Surrogate-model predictions

ML-HSE06 run on h-BN (P63/mmc), substitutional Cl on the N sublattice paired with O at a N site finished: binding energy for all-neutral constituents = 1.1 eV
ML-HSE06 run on θ-Al2O3, C on O's site next to Sr on Al's site (remark: shallow levels aren't counted) finished: +5/+4 thermodynamic level (from VBM) = 0.4 eV
surrogate r2SCAN run on MgO (Fm-3m), Cu migration by the vacancy mechanism, rock-salt, on Mg's site, paired with a vacancy of Mg, charge -3 finished: kinetic barrier to long-range diffusion = 1.75 eV
surrogate HSE06 run on monoclinic HfO2 (P21/c), interstitial K next to interstitial vanadium (V, which isn't a vacancy) finished: association energy (neutral pair from neutral constituents, isolated defects minus complex) = 1.18 eV
ML-estimated HSE06 run on monoclinic ZrO2, nearest-neighbor pair of an extra, interstitial Be atom and substitutional Na on the Zr sublattice finished: binding energy (positive if they attract) (between neutral defects) = 8.02 eV
surrogate HSE06 run on 2H-MoS2, Li_Mo-Si_Mo complex finished: pair binding energy for a Fermi level at mid-gap = 0.72 eV
ML-HSE06 run on HfSiO4 (I41/amd), 1NN complex of the Co interstitial with substitutional Ti on the Hf site (remark: shallow levels aren't counted) finished: energy of the -1/-2 transition below the conduction band bottom = 0.74 eV
ML-HSE06 run on wurtzite GaN (P63mc), La_Ga substitution next to Lu replacing a Ga atom finished: binding energy evaluated at the valence band's top = 0.02 eV
estimated HSE06 run on bixbyite Sc2O3, vacant Sc site beside a Sb atom occupying a Sc site finished: binding energy (positive if they attract) (Sb_Sc(0) + v_Sc(-3) → Sb_Sc–v_Sc(-3)) = 0.36 eV
estimated HSE06 run on BeO (P63mc), N(i) [0], wurtzite finished: migration barrier = 1.9 eV
estimated HSE06 run on ZnSe, interstitially diffusing Hf in the +1 charge state, zinc-blende finished: kinetic barrier to long-range diffusion = 1.39 eV
ML-HSE06 run on bulk 2H-WSe2, extra Fe atom between lattice sites adjacent to the Se_i defect finished: binding energy of the neutral pair = 0.3 eV
ML-predicted HSE06 run on rhombohedral LaAlO3, S on O's site next to interstitial C (remark: shallow levels aren't counted) finished: transition level below conduction band (-1/-2) = 1.23 eV
estimated HSE06 run on CuAu-I ordered InGaAs2 (P-4m2), nearest-neighbour pair of the Ga vacancy and P occupying one As site, an ordered alloy finished: energy released by the reaction P_As(0) + v_Ga(-1) + h⁺ → P_As–v_Ga(0) = 0.33 eV
estimated HSE06 run on anatase TiO2 (I41/amd), complex of Mo on the Ti sublattice and the N_O substitutional defect at nearest-neighbour separation (remark: shallow levels aren't counted) finished: 0/-1 charge-state transition energy above the VBM = 3.56 eV
ML-predicted HSE06 run on C (Fd-3m), tellurium in place of one carbon atom beside nitrogen at a carbon site finished: stabilization energy of the pair in N_C(+1) + Te_C(+2) → N_C–Te_C(+3) = -1.69 eV
ML-estimated HSE06 run on bulk 2H-WS2, Cl replacing a S atom next to a Sc atom occupying a W site finished: binding energy of the neutral pair = 2.23 eV
ML-predicted HSE06 run on alpha-quartz SiO2 (P3221), As on Si's site next to Be on Si's site finished: association energy for As_Si(-1) + Be_Si(-2) → As_Si–Be_Si(-3) = -1.36 eV
estimated r2SCAN run on AlN, interstitial As [0], wurtzite finished: diffusion barrier = 1.26 eV
ML-estimated HSE06 run on cubic BAs, nearest-neighbor pair of an extra, interstitial H atom and W replacing a B atom finished: binding energy of the +1 complex = 1.56 eV
estimated HSE06 run on 4H-SiC, Li on C's site next to S on C's site finished: binding energy evaluated at the valence band's top = -0.64 eV
estimated HSE06 run on β-Si3N4 (P63/m), Sc on Si's site next to interstitial K finished: fixed-charge binding energy (q = 0) = 0.88 eV
ML-predicted r2SCAN run on Ge (Fd-3m), Si migration by the vacancy mechanism, diamond-cubic, on Ge's site, paired with a vacancy of Ge, charge -2 finished: hopping barrier for long-range diffusion = 1.2 eV
surrogate HSE06 run on litharge-type SnO, complex of B replacing a Sn atom and Na at a Sn site finished: binding energy (positive if they attract) (between neutral defects) = 1 eV